Surrogate-model predictions

When substitutional Ba on the Mo sublattice next to a vacancy on the S site in 2H-MoS2 is calculated with ML-predicted HSE06, the complex binding energy, Ba_Mo(0) + v_S(0) → Ba_Mo–v_S(0) is 1.77 eV.
When the Ba_Zr-F_O complex in monoclinic ZrO2 is calculated with surrogate HSE06, the binding energy for Ba_Zr(0) + F_O(+1) → Ba_Zr–F_O(+1) is 0.61 eV.
We ran ML-estimated HSE06 on a complex of substitutional Ag on the In site and F at an interstitial site at nearest-neighbour separation in InGaZnO4 (P2/m) (an ordered alloy) and found that its complex binding energy, Ag_In(0) + F_i(0) → Ag_In–F_i(0) is 0.93 eV.
We ran ML-HSE06 on a Nb atom occupying a Hf site next to Zr replacing a Si atom in hafnon (HfSiO4) and found that its neutral complex dissociation energy is 0.31 eV.
When Re occupying one Ga site and a single O interstitial on neighbouring sites in beta-Ga2O3 (C2/m) is calculated with surrogate HSE06, the binding energy (positive if they attract) (Re_Ga(+1) + O_i(-1) → Re_Ga–O_i(0)) is 2.09 eV.
We ran surrogate HSE06 on Mo at a site normally held by In directly beside the Cl_i defect in c-In2O3 and found that its binding energy of the neutral pair is 0.12 eV.
We ran ML-estimated HSE06 on B occupying one Si site in the first coordination shell of an extra N atom between lattice sites in diamond cubic Si (Fd-3m) and found that its binding energy (positive if they attract) (B_Si(-1) + N_i(+1) → B_Si–N_i(0)) is 1.24 eV.
We ran surrogate HSE06 on a nearest-neighbor pair of an In atom occupying a Si site and a Cl atom occupying a C site in 4H-SiC and found that its binding energy with the Fermi level at the conduction band's bottom is 0.56 eV.
We ran estimated HSE06 on Y at a site normally held by W next to interstitial Cu in 2H-WS2 (P63/mmc) and found that its binding energy, neutral complex from neutral partners is 1.92 eV.
When substitutional Ba on the Si sublattice paired with a Re atom occupying a Si site in α-quartz SiO2 (P3221) is calculated with ML-predicted HSE06, the binding energy for all-neutral constituents is 4.28 eV.
We ran ML-predicted HSE06 on K occupying one Sn site immediately neighbouring Be occupying one Sn site in α-SnO (P4/nmm) and found that its binding energy at E_F = the valence band's top is 0.83 eV.
We ran surrogate HSE06 on Te on O's site next to interstitial Cr in polar orthorhombic HfO2 and found that its binding energy (positive if they attract) (Te_O(+2) + Cr_i(+3) → Te_O–Cr_i(+5)) is -0.48 eV.
We ran ML-HSE06 on P at a site normally held by Hf adjacent to W substituting for Hf in Hf0.5Zr0.5O2 in hafnia's polar orthorhombic form, with Hf and Zr in alternate (001) planes and found that its equilibrium binding energy at the host's own trapped hole's level is 0.5 eV.
We ran ML-estimated HSE06 on the Ge_Al-Mn_i complex in α-Al2O3 and found that its reaction energy gain for Ge_Al(-1) + Mn_i(-1) → Ge_Al–Mn_i(-2) is 1.09 eV.
When the nearest-neighbour configuration of a single B atom replacing C and the Te-on-C substitution in diamond is calculated with ML-estimated HSE06, the reaction energy gain for B_C(-1) + Te_C(+1) → B_C–Te_C(0) is 1.77 eV.
When an extra Li atom between lattice sites adjacent to interstitial F in diamond-cubic Ge is calculated with ML-estimated HSE06, the E_B (neutral) is 1.3 eV.
We ran ML-estimated HSE06 on Hf on Ga's site next to interstitial P in cubic GaP and found that its fixed-charge binding energy for Hf_Ga(+1) + P_i(-1) → Hf_Ga–P_i(0) is 1 eV.
When the C_Zn-Li_i pair in zincite (ZnO) is calculated with estimated HSE06, the energy gain upon C_Zn(0) + Li_i(+1) → C_Zn–Li_i(+1) is 0.87 eV.
When a complex of Fe in place of one Si atom and S replacing a N atom in β-Si3N4 is calculated with ML-HSE06, the binding energy (attraction positive) for Fe_Si(-2) + S_N(-1) → Fe_Si–S_N(-3) is 0.19 eV.
We ran ML-HSE06 on W replacing a Ga atom paired with a Cl interstitial in wurtzite GaN and found that its binding energy with pair and constituents neutral is 1.69 eV.
When Y at a site normally held by Ge and one Fe atom in place of a host Ge atom side by side in quartz-type GeO2 is calculated with estimated HSE06, the binding energy of the pair in charge state -1 is 0.55 eV.
We ran ML-predicted HSE06 on Hf on the Ti sublattice in the first coordination shell of Ta substituting for Ti in rutile TiO2 and found that its binding energy (positive if they attract) (Fermi level at mid-gap) is -0.02 eV.
When the N-on-Te substitution adjacent to the Mo_Zn substitutional defect in zinc-blende ZnTe is calculated with ML-predicted HSE06, the binding energy when E_F lies at the valence band's top is 0.73 eV.
When the nearest-neighbour configuration of the P_Al substitutional defect and Ca occupying one Al site in rhombohedral LaAlO3 (R-3c) is calculated with ML-HSE06, the binding energy for all-neutral constituents is 3.87 eV.
We ran surrogate HSE06 on Y in place of one Ga atom beside P on the Ga site in zinc-blende GaAs and found that its binding energy of the pair in charge state +2 is 0.19 eV.
We ran ML-predicted HSE06 on a nearest-neighbor pair of a K interstitial and the Ge vacancy in zinc-blende SiGe (an ordered alloy) and found that its defect-pair binding energy for v_Ge(-3) + K_i(+1) → v_Ge–K_i(-2) is 1.83 eV.
When Al on B's site next to Ti on B's site in hexagonal BN is calculated with ML-estimated HSE06, the binding energy (positive if they attract) (Fermi level at mid-gap) is 0.29 eV.
We ran ML-estimated HSE06 on Cd at a site normally held by La adjacent to an interstitial Cl atom in hexagonal La2O3 (P-3m1) and found that its pair binding energy (Cd_La(0) + Cl_i(+1) → Cd_La–Cl_i(+1)) is 0.79 eV.
When Y occupying one Cd site with Mg at a site normally held by Cd as its nearest neighbour in zinc-blende CdTe is calculated with ML-estimated HSE06, the E_B (neutral) is 0.04 eV.
When the nearest-neighbour pair of Nb substituting for Al and the Ca-on-Al substitution in wurtzite AlN is calculated with ML-predicted HSE06, the pair binding energy at total charge +2 is 0.41 eV.
We ran ML-HSE06 on Ag in place of one In atom paired with a Lu_In substitution in zinc-blende InP and found that its binding energy associated with Ag_In(-1) + Lu_In(0) → Ag_In–Lu_In(-1) is 0.06 eV.
When a complex of substitutional Ba on the Zn site and B substituting for Zn at nearest-neighbour separation in zinc-blende ZnS (F-43m) is calculated with surrogate HSE06, the binding energy (positive if they attract) (Fermi level at mid-gap) is 0.52 eV.